Estimated by a model fitted to DFT

4H-SiC (P6$_{3}$mc, #186), V$_{\mathrm{Si}}$-mediated Nb$_{\mathrm{Si}}$ diffusion, net charge 0; estimated r²SCAN; migration barrier 5.13 eV
HfO2 (Pca21), F on O's site next to interstitial N; ML-predicted HSE06; E$_{bind}$ (Fermi energy at the conduction band edge, isolated defects minus complex) 0.93 eV